Estimated by a model fitted to DFT

| compound | theory | remark | interfacial work of separation [J m-2] |
|---|---|---|---|
| Ca-terminated CaZrO3 (010) with a Pd (001) overlayer | ML-predicted r²SCAN+rVV10 | this method failed a lab check: a work of adhesion's change between two substrates | 1.34 |
| Ag3Sn (100) (Pmmn)/Ba2BiSbO6 (0001) (R-3) junction | ML-predicted r²SCAN+rVV10 | this method failed a lab check: work of separation | 0.76 |
| I41md TaAs(001) on P4/nmm PbBrF(001) | ML-predicted r²SCAN+rVV10 | this method failed a lab check: work of separation | 1.56 |
| YB2 (10-10) (P6/mmm)/YZn (110) (Pm-3m) junction | ML-predicted r²SCAN+rVV10 | - | 3.87 |
| Pnma ThSe2(100) on Fm-3m KBr(100) | ML-predicted r²SCAN+rVV10 | - | 0.18 |
| P4/mmm NbIr(100) on P63mc Ru7B3(10-10) | ML-predicted r²SCAN+rVV10 | - | 5.56 |
| P42/mnm MnF2(110) on I222 Ag2BaSnS4(001) | ML-predicted r²SCAN+rVV10 | - | 0.62 |
| TiSi2 (001) (Cmcm)/Lu (0001) (P63/mmc) junction | ML-predicted r²SCAN+rVV10 | - | 3.31 |
| LaRu2 (100) (Fd-3m)/NdMg2 (100) (Fd-3m) junction | ML-predicted r²SCAN+rVV10 | - | 2.93 |
| Cr2O3 (0001) (R-3c)/Rb2O (111) (Fm-3m) junction | ML-predicted r²SCAN+rVV10 | - | 2.21 |
| Fm-3m YSe(100) on Fm-3m InTe(110) | ML-predicted r²SCAN+rVV10 | - | 1.04 |
| P63/mmc Ta4AlC3(0001) on P-6m2 InSe(0001) | ML-predicted r²SCAN+rVV10 | this method failed a lab check: work of separation | 1.53 |
| FeCo (110) (Pm-3m)/Sr2PdO3 (001) (Immm) junction | ML-predicted r²SCAN+rVV10 | this method failed a lab check: work of separation | 0.86 |
| Ti2AlN (0001) (P63/mmc)/CaO2H2 (0001) (P-3m1) junction | ML-predicted r²SCAN+rVV10 | this method failed a lab check: work of separation | 0.51 |
| P4/mmm CoPt(001) on P-3m1 ZrSe2(0001) | ML-predicted r²SCAN+rVV10 | this method failed a lab check: work of separation | 1.43 |
| CaNb2O6 (100) (Pbcn)/Ba3SiO5 (110) (I4/mcm) junction | ML-predicted r²SCAN+rVV10 | - | 1.91 |